Compound	Symmetry	Theory	Remark	Result
KTaO3/La0.5Y0.5ScO3 interface, coherently strained to (001)-oriented SrTiO3	-	an ML model of a dielectric-dependent hybrid+SOC	this method failed a lab check	VBO (KTaO3 relative to La0.5Y0.5ScO3) -0.24 eV
α-SrUO4	-	ML-DD-r2SCANH	-	estimated Eg 4.04 eV
YScCu4	F-43m, #216	ML-DFT (r2SCAN)	-	plasma frequency 4.17 eV
Fe3Sb(110) slab	Pm-3m, #221	ML-DFT (r2SCAN)	-	work function 4.23 eV